Machine-learning estimates, not calculations

Q: What does ML-estimated HSE06 give for Cl at an O site paired with W on the In site in bixbyite In2O3?
A: The association energy for Cl_O(+1) + W_In(+3) + 2 e⁻ → Cl_O–W_In(+2) is -0.73 eV.

Q: What does ML-estimated r2SCAN give for F on interstitial sites in charge state +1 in ZnSe [F-43m] (zinc-blende)?
A: The long-range migration barrier is 1.24 eV.

Q: What does surrogate HSE06 give for the Ca_Hf substitutional defect immediately neighbouring La at a site normally held by Hf in HfZrO4 [Pc] (an ordered alloy)?
A: The binding energy (positive if they attract) (between neutral defects) is 0.62 eV.

Task: estimate the estimated r2SCAN result for Co_int carrying total charge +1 in HfO2 (monoclinic).
Answer: activation energy for migration 2.82 eV